compound & method & valence offset (film less substrate) [eV] \\
\hline
Ba$_{4}$Ta$_{2}$O$_{9}$(0001) [P6$_{3}$/m]/ZnO(0001)A [P6$_{3}$mc] heterostructure & ML-r2SCAN+rVV10 with HSE06 band edges & -0.8 \\
Pnma BaCO3(101) on Ia-3 Y2O3(110) & ML-r2SCAN+rVV10 with HSE06 band edges & -0.7 \\
BaSnO$_{3}$(110) [Pm$\bar{3}$m]/ZrO$_{2}$(100) [P4$_{2}$/nmc] heterostructure & ML-r2SCAN+rVV10 with HSE06 band edges & -0.1 \\
SrMg$_{2}$Sb$_{2}$(0001) [P$\bar{3}$m1]/InP(100) [F$\bar{4}$3m] heterostructure, lattice match 2 & ML-r2SCAN+rVV10 with HSE06 band edges & 0.3 \\
BaZrO$_{3}$(110) [Pm$\bar{3}$m]/Si$_{2}$CN$_{4}$(100) [Aea2] heterostructure & ML-r2SCAN+rVV10 with HSE06 band edges & -0.8 \\
Cu$_{3}$TaSe$_{4}$(110) [P$\bar{4}$3m]/CaSnO$_{3}$(100) [Pnma] heterostructure & ML-r2SCAN+rVV10 with HSE06 band edges & 2.7 \\
LiZnP(110) [F$\bar{4}$3m]/AgAlTe$_{2}$(101) [I$\bar{4}$2d] heterostructure & ML-r2SCAN+rVV10 with HSE06 band edges & 0.4 \\
CaI$_{2}$(0001) [P$\bar{3}$m1]/La$_{2}$O$_{2}$Te(101) [I4/mmm] heterostructure, lattice match 2 & ML-r2SCAN+rVV10 with HSE06 band edges & -3.6 \\
CdZnTe$_{2}$(100) [P$\bar{4}$m2] [zincblende (110)]/BaO(100) [Fm$\bar{3}$m] heterostructure & ML-r2SCAN+rVV10 with HSE06 band edges & 0.6 \\
P-3m1 MgBr2(0001) on P-3m1 CaZn2As2(0001), fit 2 & ML-r2SCAN+rVV10 with HSE06 band edges & -3.9 \\
GaGeTe(0001) [R$\bar{3}$m]/NaInSe$_{2}$(10$\bar{1}$1) [R$\bar{3}$m] heterostructure & ML-r2SCAN+rVV10 with HSE06 band edges & 1.0 \\
Y$_{2}$Si$_{2}$O$_{7}$(010) [C2/m]/Ga$_{2}$Te$_{5}$(121) [I4/m] heterostructure, lattice match 3 & ML-r2SCAN+rVV10 with HSE06 band edges & -2.3 \\